Estimates for ideal, clean interfaces

ML-predicted r²SCAN+rVV10 gives the C2/c Pd5B2 (100)/P-3m1 Ho2O2Se (01-11) interface (remark: this method failed a lab check: work of separation) a work of separation (WoS) of 1.28 J/m2.

ML-predicted r²SCAN+rVV10 gives R-3c Al2O3(01-12) on R-3m Ba3V2O8(0001) a work of separation (WoS) of 0.8 J/m2.

ML-predicted r²SCAN+rVV10 predicts that the Pm-3m TiTc (100)/I4/mcm pentamolybdenum trisilicide (100) interface has a work of separation (WoS) of 5.24 J/m2.

ML-predicted r²SCAN+rVV10 predicts that the P-3m1 CaZn2As2 (10-11)/R-3c alumina (0001) interface has a work of separation (WoS) of 1.23 J/m2.

ML-predicted r²SCAN+rVV10 predicts that the P6/mmm tantalum diboride (10-11)/P-3m1 silver subfluoride (10-10) interface has a work of separation (WoS) of 1.94 J/m2.

ML-predicted r²SCAN+rVV10 predicts that the Fm-3m yttrium phosphide (100)/P4/nmm neodymium oxychloride (001) interface (remark: this method failed a lab check: work of separation) has a work of separation (WoS) of 0.78 J/m2.

ML-predicted r²SCAN+rVV10 gives the R-3m bismuth (0001)/Fm-3m silver (110) interface a work of separation (WoS) of 1.06 J/m2.

ML-predicted r²SCAN+rVV10 predicts that Im-3m W(111) on P4/nmm CuMnAs(001) has a work of separation (WoS) of 4.29 J/m2.

ML-predicted r²SCAN+rVV10 gives P63/mmc Ti2GaN(10-11) on P-6m2 MoP(10-11) a work of separation (WoS) of 3.37 J/m2.

ML-predicted r²SCAN+rVV10 gives the lanthanum gallate (100) (orthorhombic perovskite type)–nickel (001) interface (remark: this method failed a lab check: a work of adhesion's change between two substrates) an interfacial cleavage energy of 1.78 J/m2.

ML-predicted r²SCAN+rVV10 predicts that Fm-3m LaH2(111) on I4/mmm Ca4As2O(101) (remark: this method failed a lab check: work of separation) has a work of separation (WoS) of 0.96 J/m2.

ML-predicted r²SCAN+rVV10 gives the I4/mmm titanium trialuminide (101)/R-3c alumina (01-12) interface (remark: this method failed a lab check: work of separation) a work of separation (WoS) of 1.63 J/m2.

ML-predicted r²SCAN+rVV10 gives the Fm-3m holmium monotelluride (100)/Pm-3m TmAu (100) interface a work of separation (WoS) of 1.68 J/m2.

ML-predicted r²SCAN+rVV10 gives the P6_222 tantalum digermanide (0001)/Fm-3m terbium nitride (100) interface (remark: this method failed a lab check: work of separation) a work of separation (WoS) of 2.05 J/m2.

ML-predicted r²SCAN+rVV10 predicts that the P6_3/mmc lithium phosphide (0001)/F-43m indium phosphide (111)B interface has a work of separation (WoS) of 1.1 J/m2.

ML-predicted r²SCAN+rVV10 predicts that the Cmcm vanadium monoboride (111)/P6_3/mmc vanadium aluminum carbide (0001) interface has a work of separation (WoS) of 5.81 J/m2.

ML-predicted r²SCAN+rVV10 predicts that Pmmn Cu3Al(100) on P63/mmc Cd(10-10) has a work of separation (WoS) of 1.87 J/m2.

ML-predicted r²SCAN+rVV10 gives Pm-3m Ni3Si(111) on Fm-3m Pt(110) a work of separation (WoS) of 4.1 J/m2.

ML-predicted r²SCAN+rVV10 predicts that the Pnma BaCu2S2 (101)/P-42_1m barium trisulfide (100) interface has a work of separation (WoS) of 1.21 J/m2.

ML-predicted r²SCAN+rVV10 gives the P6_3/mmc zinc (0001)/P6_3/mmc Zr2InN (0001) interface a work of separation (WoS) of 3.08 J/m2.

ML-predicted r²SCAN+rVV10 predicts that Ag(111) on BaO(110) (rock salt structure) (remark: this method failed a lab check: a work of adhesion's change between two substrates) has an interfacial cleavage energy of 0.78 J/m2.

ML-predicted r²SCAN+rVV10 predicts that the I4/mmm Ca4Bi2O (001)/I4/mcm tribarium silicate (001) interface has a work of separation (WoS) of 0.72 J/m2.

ML-predicted r²SCAN+rVV10 predicts that the C2/c Pd5B2 (100)/P4_12_12 silica (101) interface (remark: this method failed a lab check: work of separation) has a work of separation (WoS) of 2.34 J/m2.

ML-predicted r²SCAN+rVV10 gives the Im-3m lithium (110)/I4/mmm SrGa4 (112) interface a work of separation (WoS) of 1.42 J/m2.